formula  space group  system  theory  remark  result
B8Hf3In6O31Te2  C2/c, monoclinic  -  ML-DD-r2SCANH with spin-orbit coupling  -  predicted band gap 5.14 eV
P-4m2 HgCdTe2(001) [zincblende (100)] on P3221 SiO2(10-11), fit 2  -  -  ML-r2SCAN+rVV10 with HSE06 band edges  -  valence offset (film less substrate) 3.88 eV
As2Bi2Cu2Mg2S2Sb3Sr2Ta3  I-4m2, tetragonal  -  ML-r²SCAN  -  energy of formation -0.71 eV/atom
Ca2GeN2  P42/mbc  (110) surface  ML-r²SCAN  -  surface energy 0.75 J/m2
Al20LaPt2  P-31m, trigonal  -  ML-r²SCAN  without LO-TO splitting  top optical phonon 384 cm-1
(10-11) AgLaSSe surface  R-3m, rhombohedral  from the bulk band edges  ML-r2SCAN+rVV10  -  ionization energy 5.55 eV
tungsten (W)  -  dilute Sn solute  ML-r²SCAN  -  heat of solution from its element 1.84 eV
AlAsBeTe  Pna2_1, orthorhombic  -  ML-r2SCAN+rVV10  -  static permittivity 9.6
AsNi9Sb2  P4/mmm, tetragonal  -  ML-r2SCAN, quasi-harmonic to first order  -  mean linear thermal expansion at 300 K by r2SCAN 14.1 10⁻⁶/K
TiB2–GaAs(001) interface  -  -  ML-r2SCAN with HSE06 band edges  this method failed a lab check  electron barrier 0.50 eV
Cd2H4O11Re2  P2_1/c, monoclinic  -  ML-r²SCAN  without LO-TO splitting  top optical phonon 3407 cm-1
Ca2ZrGe2Mo2O12  P21/c  -  ML-r2SCAN+U  -  hole mass 6.4 m_e
β-AlIn0.5Ga0.5O3/β-Al1.5In0.25Ga0.25O3 on β-Ga2O3(010)  -  -  an ML model of a dielectric-dependent hybrid+SOC  this method failed a lab check  hole barrier from the first layer into the second 0.13 eV
amorphous Cr28As16Ge56  -  -  ML-r2SCAN+rVV10  a learned potential made the glass  density 5.82 g/cm³
CuBe4CoO6  P-3m1  neutral O vacancy, O-rich  ML-r2SCAN+U  -  defect formation energy 5.77 eV
amorphous Zr0.34Hf0.28Al0.28Si0.1O1.86  -  -  ML-r2SCAN+rVV10  a learned potential made the glass  density 5.84 g/cm³
Bi(0001) in contact with WSi-terminated W5Si3(110) (W5Si3 structure)  -  -  ML-r2SCAN+rVV10  this method failed a lab check  work of separation 1.70 J/m²
ZrSi2(010) on a LaCuOSe(102) substrate  -  -  ML-r2SCAN+rVV10 with HSE06 band edges  this method failed a lab check  electron barrier 1.18 eV
K3Li3N4  I4/mmm, tetragonal  -  ML-r²SCAN  -  predicted band gap 0.00 eV
(041) AgS2SeSrY surface  Cmcm, orthorhombic  from the bulk band edges  ML-r2SCAN+rVV10  -  ionization energy 5.66 eV
UPdGe  Pnma  (111) surface  ML-r²SCAN  -  work function 3.44 eV
AlP0.6875As0.3125/GaAs0.375P0.25Sb0.375 heterostructure, (001) orientation, at the in-plane lattice constant of GaAs  -  -  ML-HSE06+SOC  this method failed a lab check  hole barrier from the first layer into the second -1.26 eV
Cd7MgTe8  F-43m, cubic  point defect Ir(Mg)  ML-HSE  further charges may be stable  transition level above valence band (0/-1) 1.36 eV
HfSe2Tm  P6_3/mmc, hexagonal  -  ML-r²SCAN  4f levels left out  predicted band gap 0.00 eV